These calculated values have been blurred a little, so none is exact

Q: What does approximate HSE06 give for vacancy-mediated Se diffusion in Ge (Fd-3m) (diamond-cubic, on Ge's site, paired with a vacancy of Ge, charge -2)?
A: The migration energy (in all three dimensions) is 1.1 eV.

Q: What does approximate HSE06 give for B_i carrying total charge +3 in LaAlO3 (R-3c) (rhombohedral)?
A: The migration barrier (within the (0 0 1) plane) is 1.66 eV.

Task: estimate the approximate r2SCAN result for interstitial Zn diffusion in ZrO2 (P42/nmc) (tetragonal, charge 0) (remark: The r2SCAN search in the smaller supercell gave a path whose top lies 0.3 eV above this path's highest saddle in that same cell; With this defect the whole of the smaller supercell can distort from the tetragonal structure, and fall in r2SCAN by 1.5 eV; The lowest form's or the saddle's largest moves, in the smaller cell and then in HSE06, add up to over 0.8 Å, so HSE06's value is less sure).
Answer: migration energy (within the (0 0 1) plane) 1.88 eV

Task: estimate the approximate r2SCAN result for migration of interstitial H in ZnO (P63mc) (wurtzite, charge +1).
Answer: rate-limiting migration barrier (in all three dimensions) 0.38 eV

Q: What does approximate r2SCAN give for interstitial Ti diffusion in WS2 (P63/mmc) (bulk 2H, charge +2, unpaired electrons: 2) (remark: r2SCAN's barrier changed by -0.15 eV from the smaller supercell to the larger, so it may not be converged in the cell's size)?
A: The activation energy for migration (within the (0 0 1) plane) is 1.15 eV.

Q: What does approximate HSE06 give for interstitial In in the +1 charge state in hafnon, HfSiO4?
A: The migration enthalpy (along [0 0 1]) is 0.44 eV.

Task: estimate the approximate HSE06 result for interstitial Hf in the +4 charge state in InGaZnO4 (P2/m) (ordered crystalline) (remark: In r2SCAN a form with the displaced host atom further from the guest, or the host further rearranged, lies up to 0.9 eV below the lowest compact form).
Answer: migration barrier (along [0 1 0]) 1.72 eV

Task: estimate the approximate HSE06 result for Cu interstitial carrying total charge +1 in Al2O3 (corundum).
Answer: migration enthalpy (within the (0 0 1) plane) 2.14 eV

Task: estimate the approximate r2SCAN result for the +1 state of Hf in interstitial configuration in GaSb (zinc-blende, unpaired electrons: 3) (remark: If the spin changes on the way, to 1 unpaired electrons, the barrier in r2SCAN could be as low as 1.19 eV).
Answer: migration barrier (in all three dimensions) 1.46 eV

Q: What does approximate HSE06 give for Pd interstitial with charge +2 in BeO (wurtzite)?
A: The hopping barrier for long-range diffusion (in all three dimensions) is 1.03 eV.

Task: estimate the approximate r2SCAN result for Cr in interstitial configuration in the +2 charge state in zinc-blende ZnSe (unpaired electrons: 4).
Answer: diffusion barrier (in all three dimensions) 0.04 eV

Q: What does approximate r2SCAN give for Mn migration by the vacancy mechanism in Al (Fm-3m) (fcc, on Al's site, paired with a vacancy of Al)?
A: The activation energy for migration (in all three dimensions) is 0.96 eV.

Task: estimate the approximate r2SCAN result for diffusing Pd interstitials carrying total charge +2 in In2O3 (bixbyite, unpaired electrons: 2) (remark: The lowest form's or the saddle's largest moves, in the smaller cell and then in HSE06, add up to over 0.8 Å, so HSE06's value is less sure; If the spin changes on the way, to 0 unpaired electrons, the barrier in r2SCAN could be as low as 1.35 eV; If the spin changes on the way, to 0 unpaired electrons, the barrier in HSE06 could be as low as 1.25 eV).
Answer: hopping barrier for long-range diffusion (in all three dimensions) 1.5 eV

Q: What does approximate r2SCAN give for vacancy-assisted As on N sites (with V_N) in WC-type TaN?
A: The kinetic barrier to long-range diffusion (within the (0 0 1) plane) is 5.33 eV.

Task: estimate the approximate r2SCAN result for Al migration by the vacancy mechanism in La2O3 (P-3m1) (hexagonal, on La's site, paired with a vacancy of La, charge -3) (remark: The lowest form's or the saddle's largest moves, in the smaller cell and then in HSE06, add up to over 0.8 Å, so HSE06's value is less sure).
Answer: migration barrier (within the (0 0 1) plane) 1.76 eV

Q: What does approximate r2SCAN give for P atom at an interstitial site with charge +5 in bixbyite Sc2O3 (remark: r2SCAN's barrier changed by -0.66 eV from the smaller supercell to the larger, so it may not be converged in the cell's size)?
A: The energy barrier for diffusion (excluding formation) (in all three dimensions) is 2.67 eV.

Task: estimate the approximate r2SCAN result for the Si interstitial in the 0 charge state in AlAs (zinc-blende) (remark: At the highest saddle the closed shell isn't the lowest electronic state; If the spin changes on the way, to 2 unpaired electrons, the barrier in r2SCAN could be as low as 0.52 eV).
Answer: diffusion barrier (in all three dimensions) 0.74 eV

Task: estimate the approximate r2SCAN result for interstitial silver diffusion in YF3 (Pnma) (orthorhombic, charge 0, unpaired electrons: 1).
Answer: migration enthalpy (along [0 1 0]) 0.83 eV

Q: What does approximate r2SCAN give for B hopping via vacancies in TiC (Fm-3m) (rock-salt, on C's site, paired with a vacancy of C)?
A: The hopping barrier for long-range diffusion (in all three dimensions) is 2.15 eV.

Q: What does approximate r2SCAN give for Pt on the Co site paired with a Co vacancy in fluorite-type CoSi2?
A: The migration energy (in all three dimensions) is 2.47 eV.

Q: What does approximate HSE06 give for the O_S-V_S pair in the +2 charge state in ZnS (zinc-blende)?
A: The migration barrier (in all three dimensions) is 2.24 eV.

Q: What does approximate r2SCAN give for migration of interstitial manganese in Si3N4 (P63/m) (β-phase, charge +2, unpaired electrons: 5)?
A: The hopping barrier for long-range diffusion (along [0 0 1]) is 0.54 eV.

Task: estimate the approximate HSE06 result for interstitial lithium diffusion in SiC (F-43m) (3C, charge +1).
Answer: energy barrier for diffusion (excluding formation) (in all three dimensions) 2.07 eV

Task: estimate the approximate r2SCAN result for the -1 state of the Sb interstitial in CaF2 (fluorite-type) (remark: The lowest form's or the saddle's largest moves, in the smaller cell and then in HSE06, add up to over 0.8 Å, so HSE06's value is less sure).
Answer: migration enthalpy (in all three dimensions) 0.42 eV